1. Mg1 Pt5 Sc1 Ta3 (P4/mmm): ML-r²SCAN interband ε2 at 3 eV 11
2. Ba2 La1 (R-3m): ML-r²SCAN interband ε2 at 3 eV 5.1
3. Fe2 Nb1 Rh3 (P4/mmm): ML-r²SCAN interband ε2 at 3 eV 23
4. Ag1 Ba4 Ga3 La2 (P-4m2): ML-r²SCAN interband ε2 at 3 eV 7.2
5. Ag1 Pd5 Sc6 (Cmmm): ML-r²SCAN interband ε2 at 3 eV 4.7
6. La3In2Pt2Si4 (Immm): ML-r²SCAN interband ε2 at 3 eV 15
7. Cr1 Hf1 Mo2 (F-43m): ML-r²SCAN interband ε2 at 3 eV 22
8. Mo1 Nb2 Ti3 (P21/m): ML-r²SCAN interband ε2 at 3 eV 19
9. Cu1 Sn1 Y2 (Amm2): ML-r²SCAN interband ε2 at 3 eV 8
10. Al2 La1 Ni4 (Imma): ML-r²SCAN interband ε2 at 3 eV 11
11. In1 Ni2 Zn1 (P4/mmm): ML-r²SCAN interband ε2 at 3 eV 7.6
12. Ca6 Cu1 Ni5 Sb4 (Imm2): ML-r²SCAN interband ε2 at 3 eV 8
13. ordered Ti1.5Hf0.5B (P63/mmc): ML-r²SCAN interband ε2 at 3 eV 16
14. Ca7 P6 Sb5 Zn6 (P-1): ML-r2SCAN+rVV10 interband ε2 at 3 eV 13
15. C2 Ge2 Ta1 Ti3 (P3m1): ML-r²SCAN interband ε2 at 3 eV 15
16. Ag2 Fe9 Pt1 (P-3m1): ML-r²SCAN interband ε2 at 3 eV 12
17. Ag2 Al5 Ru8 Ta3 Y6 (Pmma): ML-r²SCAN interband ε2 at 3 eV 17
18. Ti2IrPdAl2 (P-6m2): ML-r²SCAN interband ε2 at 3 eV 12
19. Pd6 Si4 Y1 (P-6m2): ML-r²SCAN interband ε2 at 3 eV 13
20. Mn1 Mo4 Ta12 W3 (Pm): ML-r²SCAN interband ε2 at 3 eV 20
21. BaAu2Al2 (P4/nmm): ML-r²SCAN interband ε2 at 3 eV 6.1
22. Ni1 Sc1 Zn1 Zr1 (F-43m): ML-r²SCAN interband ε2 at 3 eV 14
23. Ag2 In1 Sr6 (I4/mmm): ML-r²SCAN interband ε2 at 3 eV 3.5
24. Mo2 O7 W1 (P4/mbm): ML-r²SCAN interband ε2 at 3 eV 1.8
25. Cu1 La1 Zr1 (C2/m): ML-r²SCAN interband ε2 at 3 eV 12
26. Cu4 Ga3 Pd1 Zn8 (C2/m): ML-r²SCAN interband ε2 at 3 eV 12
27. V5WGe2 (P-4m2): ML-r²SCAN interband ε2 at 3 eV 21
28. In3 Li3 Mg1 (Cmcm): ML-r²SCAN interband ε2 at 3 eV 13
29. CaFe4Co2B2 (P4/mmm): ML-r²SCAN interband ε2 at 3 eV 13
30. Ba2 Ga4 In3 Sn1 (P-4m2): ML-r²SCAN interband ε2 at 3 eV 16
31. Al3 Cu1 Sc4 (P4/mmm): ML-r²SCAN interband ε2 at 3 eV 13
32. Ca1 Cu3 Ir4 Sr2 (P-4m2): ML-r²SCAN interband ε2 at 3 eV 12